GaSb/AlAsSb (Sb fraction 0.4375) heterostructure, coherently strained to (001)-oriented InP
functional: ML-HSE06 + spin-orbit coupling
remark: this method failed a lab check
hole barrier from the first layer into the second: 0.99 eV

In$_{0.125}$Al$_{0.0625}$Ga$_{0.8125}$As/Al$_{0.8125}$Ga$_{0.1875}$As$_{0.3125}$P$_{0.6875}$ heterostructure, coherently strained to (001)-oriented AlP
functional: ML-HSE06 + spin-orbit coupling
remark: this method failed a lab check
hole barrier from the first layer into the second: 0.96 eV

In$_{0.1875}$Ga$_{0.8125}$As$_{0.1875}$P$_{0.8125}$/AlAsSb (Sb fraction 0.125) heterostructure, coherently strained to (110)-oriented GaAs
functional: ML-HSE06 + spin-orbit coupling
remark: this method failed a lab check
hole barrier from the first layer into the second: -0.06 eV

CdSe0.75Te0.25/In0.875Al0.125As on In0.375Ga0.625Sb(001)
functional: ML-HSE06 + spin-orbit coupling
remark: this method failed a lab check
hole barrier from the first layer into the second: -0.54 eV